Surrogate-model predictions

According to surrogate r2SCAN+rVV10, an I4/mmm In(101)/I4/mcm Ta₂Si(101) junction has an ideal work of separation (W_sep) of 2.37 J m-2.